Surrogate-model predictions

With surrogate r2SCAN+rVV10, we obtain for the orthorhombic HfTe₅ (010)/rhombohedral Pt₂Te₃ (0001) interface a work of separation per unit area of 0.26 J m-2. With surrogate r2SCAN+rVV10, we obtain for the cubic TmAu (100)/orthorhombic CsS (101) interface (remark: this method failed a lab check: work of separation) a work of separation per unit area of 0.99 J m-2. Calculations on the 1T-PtTe₂ (0001)/tetragonal Fe₂B (101) interface with surrogate r2SCAN+rVV10 yield a work of separation per unit area of 1.51 J m-2. With surrogate r2SCAN+rVV10, we obtain for Pm-3m YAg(110) on Cmcm FeAl6(100) a work of separation per unit area of 2.61 J m-2.